Crystal & Symmetry & Case & Theory & Formation energy [eV] \\
\hline
Y2(CN2)3 & R-3c & neutral C vacancy, C-rich & ML-r2SCAN & 3.45 \\
rhombohedral N3 Sn2 Ti5 & R-3m & neutral V_{N}, N-rich & ML-r2SCAN & 3.39 \\
PmTi3S6 & P-31c & neutral S vacancy, S-rich & ML-r2SCAN & 3.80 \\
MgMnHf3N5 & R3m & neutral N vacancy, N-rich & ML-r2SCAN & 2.87 \\
cubic Cd1 Se1 & F-43m & neutral V_{Se}, Se-rich & ML-r2SCAN & 2.96 \\
Rb2SnP2 & Ibam & neutral P vacancy, P-rich & ML-r2SCAN & 1.70 \\
MgCa7O8 & P3m1 & neutral Ca vacancy, Ca-rich & ML-r2SCAN & 8.38 \\
monoclinic In1 Sr4 & P2_1/c & neutral V_{In}, In-rich & ML-r2SCAN & 1.62 \\
GdY2In3O9 & P63cm & neutral O vacancy, O-rich & ML-HSE06 & 4.19 \\
monoclinic Ag2 Au1 Si8 & C2/m & neutral V_{Ag}, Ag-rich & ML-r2SCAN & 0.73 \\
monoclinic Co1 Ni2 Se4 & Cm & neutral V_{Se}, Se-rich & ML-r2SCAN & 1.53 \\
orthorhombic Ge2 Rh1 Sr1 & Cmcm & neutral V_{Sr}, Sr-rich & ML-r2SCAN & 3.38 \\
AlN & F-43m & neutral N vacancy, N-rich & ML-r2SCAN & 6.17 \\
RbLa(SO4)2 & P2/c & neutral O vacancy, O-rich & ML-r2SCAN & 2.76 \\
orthorhombic Ag1 N4 O1 Y3 Zr3 & Imma & neutral V_{O}, O-rich & ML-r2SCAN & 6.29 \\
orthorhombic Cd2 Mg1 S3 & Cmc2_1 & neutral V_{S}, S-rich & ML-r2SCAN & 3.28 \\